| Crystal | Method | Remark | Result |
|---|---|---|---|
| Zn0.375Cd0.625S/Ge on Si0.09375Ge0.90625(001) | ML-HSE06+SOC | this method failed a lab check | band offset VBM(Zn$_{0.375}$Cd$_{0.625}$S) − VBM(Ge) -1.94 eV |
| In$_{x}$Ga$_{1-x}$As (x = 0.3125)/Al$_{x}$Ga$_{1-x}$As (x = 0.8125) heterojunction (substrate: GaAs(001)) | ML-HSE06+SOC | this method failed a lab check | band offset VBM(In$_{0.3125}$Ga$_{0.6875}$As) − VBM(Al$_{0.8125}$Ga$_{0.1875}$As) 0.59 eV |
| Al$_{x}$Ga$_{1-x}$As (x = 0.4375)/Al$_{0.75}$Ga$_{0.25}$As$_{0.8125}$P$_{0.1875}$ heterojunction (substrate: GaAs(001)) | ML-HSE06+SOC | this method failed a lab check | band offset VBM(Al$_{0.4375}$Ga$_{0.5625}$As) − VBM(Al$_{0.75}$Ga$_{0.25}$As$_{0.8125}$P$_{0.1875}$) 0.25 eV |
| In$_{x}$Ga$_{1-x}$P (x = 0.8125)/In$_{0.875}$Al$_{0.0625}$Ga$_{0.0625}$P heterojunction (substrate: InP(001)) | ML-HSE06+SOC | this method failed a lab check | band offset VBM(In$_{0.8125}$Ga$_{0.1875}$P) − VBM(In$_{0.875}$Al$_{0.0625}$Ga$_{0.0625}$P) 0.06 eV |
| CdS0.5625Se0.4375/In0.0625Al0.9375As0.75Sb0.25 on GaSb(110) | ML-HSE06+SOC | this method failed a lab check | band offset VBM(CdS$_{0.5625}$Se$_{0.4375}$) − VBM(In$_{0.0625}$Al$_{0.9375}$As$_{0.75}$Sb$_{0.25}$) -1.15 eV |
| GaP0.875Sb0.125/Ge0.96875Sn0.03125 on GaAs(001) | ML-HSE06+SOC | this method failed a lab check | band offset VBM(GaP$_{0.875}$Sb$_{0.125}$) − VBM(Ge$_{0.96875}$Sn$_{0.03125}$) -0.68 eV |
| GaAs0.0625P0.9375/GaAs0.1875P0.8125 on AlP(001) | ML-HSE06+SOC | this method failed a lab check | band offset VBM(GaAs$_{0.0625}$P$_{0.9375}$) − VBM(GaAs$_{0.1875}$P$_{0.8125}$) -0.08 eV |
| In$_{0.1875}$Al$_{0.375}$Ga$_{0.4375}$As/In$_{0.0625}$Ga$_{0.9375}$As$_{0.625}$Sb$_{0.375}$ heterojunction (substrate: Ge(110)) | ML-HSE06+SOC | this method failed a lab check | band offset VBM(In$_{0.1875}$Al$_{0.375}$Ga$_{0.4375}$As) − VBM(In$_{0.0625}$Ga$_{0.9375}$As$_{0.625}$Sb$_{0.375}$) -0.71 eV |
| InAs$_{1-x}$P$_{x}$ (x = 0.1875)/In$_{0.6875}$Al$_{0.3125}$As$_{0.75}$Sb$_{0.25}$ heterojunction (substrate: InP(001)) | ML-HSE06+SOC | this method failed a lab check | band offset VBM(InAs$_{0.8125}$P$_{0.1875}$) − VBM(In$_{0.6875}$Al$_{0.3125}$As$_{0.75}$Sb$_{0.25}$) -0.21 eV |
| Si$_{0.9375}$Ge$_{0.03125}$Sn$_{0.03125}$/Si$_{1-x}$Ge$_{x}$ (x = 0.28125) heterojunction (substrate: Si(001)) | ML-HSE06+SOC | this method failed a lab check | band offset VBM(Si$_{0.9375}$Ge$_{0.03125}$Sn$_{0.03125}$) − VBM(Si$_{0.71875}$Ge$_{0.28125}$) -0.13 eV |
| Si$_{1-x}$Ge$_{x}$ (x = 0.6875)/InP heterojunction (substrate: Ge(001)) | ML-HSE06+SOC | this method failed a lab check | band offset VBM(Si$_{0.3125}$Ge$_{0.6875}$) − VBM(InP) 0.60 eV |
| In$_{x}$Al$_{1-x}$P (x = 0.1875)/In$_{x}$Al$_{1-x}$As (x = 0.3125) heterojunction (substrate: GaAs$_{0.4375}$P$_{0.5625}$(001)) | ML-HSE06+SOC | this method failed a lab check | band offset VBM(In$_{0.1875}$Al$_{0.8125}$P) − VBM(In$_{0.3125}$Al$_{0.6875}$As) -0.82 eV |
| Si$_{1-x}$Ge$_{x}$ (x = 0.96875)/Ge heterojunction (substrate: Si$_{0.75}$Ge$_{0.25}$(001)) | ML-HSE06+SOC | this method failed a lab check | band offset VBM(Si$_{0.03125}$Ge$_{0.96875}$) − VBM(Ge) -0.04 eV |
| In$_{0.75}$Ga$_{0.25}$As$_{0.8125}$Sb$_{0.1875}$/In$_{0.3125}$Ga$_{0.6875}$As$_{0.3125}$Sb$_{0.6875}$ heterojunction (substrate: InAs(001)) | ML-HSE06+SOC | this method failed a lab check | band offset VBM(In$_{0.75}$Ga$_{0.25}$As$_{0.8125}$Sb$_{0.1875}$) − VBM(In$_{0.3125}$Ga$_{0.6875}$As$_{0.3125}$Sb$_{0.6875}$) -0.29 eV |
| GaAs$_{1-x}$Sb$_{x}$ (x = 0.875)/AlAs$_{1-x}$Sb$_{x}$ (x = 0.5) heterojunction (substrate: GaSb(001)) | ML-HSE06+SOC | this method failed a lab check | band offset VBM(GaAs$_{0.125}$Sb$_{0.875}$) − VBM(AlAs$_{0.5}$Sb$_{0.5}$) 0.59 eV |
| MgSe$_{1-x}$Te$_{x}$ (x = 0.25)/Al$_{x}$Ga$_{1-x}$Sb (x = 0.625) heterojunction (substrate: InAs(001)) | ML-HSE06+SOC | this method failed a lab check | band offset VBM(MgSe$_{0.75}$Te$_{0.25}$) − VBM(Al$_{0.625}$Ga$_{0.375}$Sb) -1.81 eV |